| formula | space group | case | functional | remark | result |
|---|---|---|---|---|---|
| non-crystalline (HfO₂)₀.₆₂₁(Al₂O₃)₀.₂₄₈(Nb₂O₅)₀.₁₃₁ | - | - | ML-r2SCAN meta-GGA | a learned potential made the glass | dielectric constant κ (static) 16.3 |
| Th(BaO₃)(BaO₄) | P2₁/c, no. 14 | - | ML-r2SCAN meta-GGA | - | conduction-band effective mass 3.5 m0 |
| PbTe₂O₆ | Pbcn, no. 60 | - | ML-HSE06 hybrid DFT | without LO-TO splitting | highest Γ-point phonon frequency 804 cm⁻¹ |
| amorphous Ni67Zn23Si10 | - | - | ML-r2SCAN meta-GGA | a learned potential made the glass | dens. 8.32 g/cm³ |
| TaW₅Mn₄ | P4/mmm, no. 123 | - | ML-r2SCAN meta-GGA | - | enthalpy of formation 0.14 eV per atom |
| β-Al₁.₂₅Ga₀.₇₅O₃/β-Al₁.₅In₀.₂₅Ga₀.₂₅O₃ interface grown on β-Al₀.₅In₀.₅GaO₃(010) | - | - | an ML model of a dielectric-dependent hybrid + spin-orbit coupling | this method failed a lab check | VBO (first layer − the second layer) 0.15 eV |
| Y₆WN₆F₆(10-14) | R-3, no. 148 | - | ML-r2SCAN meta-GGA | - | ionization energy 4.39 eV |
| a-GaPrO₃ on a single-layer WSe₂ substrate | - | - | ML-r2SCAN with hybrid band edges | a learned potential made the glass; this method failed a lab check; 4f levels left out | conduction band offset (insulator minus the semiconductor) 1.78 eV |
| GaAs₀.₁₂₅P₀.₈₇₅/In₀.₂₅Al₀.₇₅As interface grown on GaAs(110) | - | - | ML-HSE06 + spin-orbit coupling | this method failed a lab check | VBO (first layer − the second layer) 0.00 eV |
| amorphous Co74Nb13Fe13 | - | - | ML-r2SCAN meta-GGA | a learned potential made the glass | dens. 8.76 g/cm³ |
| BaSiSe₃ | P2₁/c, no. 14 | - | ML-r2SCAN+rVV10 | - | predicted bandgap 2.57 eV |
| BaMg₃TiN₄ | Cm, no. 8 | O incorporated on the N sublattice (O_N) | ML-r2SCAN with HSE06 band edges | further charges may be stable | ε(0/+) − Ev 2.97 eV |
| Hg₀.₀₆₂₅Cd₀.₉₃₇₅S/In₀.₆₈₇₅Al₀.₃₁₂₅As interface grown on InP(110) | - | - | ML-HSE06 + spin-orbit coupling | this method failed a lab check | CBO (second layer − the first layer) 0.34 eV |
| non-crystalline (Ga₂O₃)₀.₄₃₉(SiO₂)₀.₅₆₁ | - | - | ML-r2SCAN meta-GGA | a learned potential made the glass | dielectric constant κ (static) 7.6 |
| YGa₂ on CdZnTe₂(001) | - | - | ML-r2SCAN meta-GGA | - | interface energy per unit area -0.04 J/m2 |
| NdIr3Ga4O12 | Im-3 | - | ML-r2SCAN+U | without LO-TO splitting | highest Γ-point phonon frequency 693 cm⁻¹ |